Estimates for ideal, clean interfaces

[ML-predicted r2SCAN+rVV10] Tc(101̄0)/δ-NbN(100): work of separation per unit area = 3.3 J/m²
[ML-predicted r2SCAN+rVV10] TiSi(110)/TaP(001): work of separation per unit area = 3.8 J/m²
[ML-predicted r2SCAN+rVV10] CuInSe₂(110)/LaSeF(0001): work of separation per unit area = 0.7 J/m²
[ML-predicted r2SCAN+rVV10] LuS(100)/MgSiAs₂(001) (remark: this method failed a lab check: work of separation): work of separation per unit area = 1.1 J/m²
[ML-predicted r2SCAN+rVV10] Y(0001) in contact with MgB₂(101̄1) (aluminium diboride structure) (remark: this method has passed no lab check, and failed one on pairs that react): interface separation energy = 2.8 J/m²
[ML-predicted r2SCAN+rVV10] Ir(111)/CuSe₂(010): work of separation per unit area = 2.2 J/m²
[ML-predicted r2SCAN+rVV10] WSi₂(110)/SrMoO₄(001) (remark: this method failed a lab check: work of separation): work of separation per unit area = 1 J/m²
[ML-predicted r2SCAN+rVV10] FeRh(110)/SnF₃(100) (remark: this method failed a lab check: work of separation): work of separation per unit area = 0.6 J/m²
[ML-predicted r2SCAN+rVV10] Be(101̄1)/YPt₃(100): work of separation per unit area = 4.8 J/m²
[ML-predicted r2SCAN+rVV10] P6/mmm LaZn5(0001) on Imm2 Cu2SnTe3(121): work of separation per unit area = 1.7 J/m²
[ML-predicted r2SCAN+rVV10] Ru(0001)/RuO₂(100): work of separation per unit area = 2.9 J/m²
[ML-predicted r2SCAN+rVV10] MoP(101̄1)/Sb(0001): work of separation per unit area = 1.5 J/m²
[ML-predicted r2SCAN+rVV10] tetragonal HfO₂(001)/FeS₂(100): work of separation per unit area = 0.4 J/m²
[ML-predicted r2SCAN+rVV10] TiGa₃(001)/ZrSi₂(010): work of separation per unit area = 4.3 J/m²
[ML-predicted r2SCAN+rVV10] I4/m Nb5Se4(110) on Fm-3m NbC(100): work of separation per unit area = 1.1 J/m²
[ML-predicted r2SCAN+rVV10] LaCd(100)/KMgH₃(100) (remark: this method failed a lab check: work of separation): work of separation per unit area = 0.6 J/m²
[ML-predicted r2SCAN+rVV10] YScO₃(001)/SrF₂(110): work of separation per unit area = 1.2 J/m²
[ML-predicted r2SCAN+rVV10] ErMg(111)/hexagonal GaN(101̄0) (remark: this method failed a lab check: work of separation): work of separation per unit area = 2.8 J/m²
[ML-predicted r2SCAN+rVV10] NbAu₂(112̄0)/Ba₄Sb₂O(001) (remark: this method failed a lab check: work of separation): work of separation per unit area = 1.4 J/m²
[ML-predicted r2SCAN+rVV10] Fm-3m Rh(111) on Pm-3m YPd3(110): work of separation per unit area = 3.6 J/m²
[ML-predicted r2SCAN+rVV10] I4/mmm WSi2(101) on Pm-3n W(110): work of separation per unit area = 4.7 J/m²
[ML-predicted r2SCAN+rVV10] Fm-3m Ir2P(111) on C2/c BiVO4(11-1) (remark: this method failed a lab check: work of separation): work of separation per unit area = 1 J/m²
[ML-predicted r2SCAN+rVV10] Fm-3m LiCl(100) on I-42d CuAlS2(101): work of separation per unit area = 0.2 J/m²
[ML-predicted r2SCAN+rVV10] Tl(0001) in contact with MgWO₄(1̄11) (wolframite structure) (remark: this method failed a lab check: a work of adhesion's change between two substrates): interface separation energy = 0.4 J/m²